Surrogate-model predictions

rhombohedral Sb2Te3(0001)/cubic MgS(100) was studied in ML-predicted r2SCAN+rVV10, where its work of separation equals 0.3 J/m².
Within ML-predicted r2SCAN+rVV10, tetragonal SnO2(110)/cubic NaCl(110) is found to have a work of separation of 0.77 J/m².